Surrogate-model predictions

- cubic GaAs(110)/tetragonal AgInS2(110) stack: ML-predicted r2SCAN+rVV10 work of separation per unit area 1.38 J/m2
- hexagonal Ru7B3(10-10)/tetragonal MoO2(001) stack: ML-predicted r2SCAN+rVV10 work of separation per unit area 2.68 J/m2